A fitted model's guesses for known or invented materials.

## non-crystalline Fe₄₁Mo₃₁B₂₈
ML-r2SCAN meta-GGA results
remark: a learned potential made the glass
formation energy per atom: 0.03 eV atom⁻¹

## amorphous Si77B16Ca7 oxide
ML-r2SCAN+rVV10 results
remark: a learned potential made the glass
formation energy per atom: -2.93 eV atom⁻¹

## Si₀.₈₆Mg₀.₁₄O₁.₃₈N₀.₃₂ glass
ML-r2SCAN+rVV10 results
remark: a learned potential made the glass
formation energy per atom: -2.54 eV atom⁻¹

## B₂O₃-SnO₂-ZnO glass (molar ratio 27.4:40.8:31.8)
ML-r2SCAN+rVV10 results
remark: a learned potential made the glass
formation energy per atom: -2.03 eV atom⁻¹

## Se₅₁Ag₁₇Ta₁₆Sb₁₆ glass
ML-r2SCAN+rVV10 results
remark: a learned potential made the glass
formation energy per atom: -0.35 eV atom⁻¹

## amorphous Si51Co23Ti17Na9 oxide
ML-r2SCAN+rVV10 results
remark: a learned potential made the glass
formation energy per atom: -2.78 eV atom⁻¹

## Se₄₃Te₃₆Si₂₁ glass
ML-r2SCAN+rVV10 results
remark: a learned potential made the glass
formation energy per atom: -0.17 eV atom⁻¹

## amorphous Si26Te59Se15
ML-r2SCAN+rVV10 results
remark: a learned potential made the glass
formation energy per atom: -0.05 eV atom⁻¹

## non-crystalline Fe₆₀B₁₅Si₁₃Ta₁₂
ML-r2SCAN meta-GGA results
remark: a learned potential made the glass
formation energy per atom: -0.05 eV atom⁻¹

## amorphous Si92Sc8 oxynitride with 47% N
ML-r2SCAN+rVV10 results
remark: a learned potential made the glass
formation energy per atom: -2.03 eV atom⁻¹

## Se₃₈Ge₂₈As₁₈S₁₆ glass
ML-r2SCAN+rVV10 results
remark: a learned potential made the glass
formation energy per atom: -0.14 eV atom⁻¹

## Bi₂O₃-doped CaO glass (11.7 mol% Bi₂O₃)
ML-r2SCAN+rVV10 results
remark: a learned potential made the glass
formation energy per atom: -2.58 eV atom⁻¹